Values estimated by a neural network for known or invented materials (not simulated directly):

amorphous HfO2 with a largely disordered Cd overlayer, interfacial oxygen 4.5 nm⁻² / ML-r2SCAN (remark: a learned potential made the glass; this method failed a lab check) / effective work function: 4.91 eV
La2Hf2O7 (C2/m, no. 12) / ML-r2SCAN / clamped-ion dielectric permittivity ε(∞): 3.51